Surrogate-model predictions

La(i) carrying total charge +3 in BAs (zinc-blende) was studied in surrogate r2SCAN, where its activation energy for migration equals 2.42 eV.
Within estimated r2SCAN, vacancy-mediated As diffusion in SiC in F-43m (3C, on C's site, paired with a vacancy of C, charge 0) is found to have a long-range migration barrier of 4.81 eV.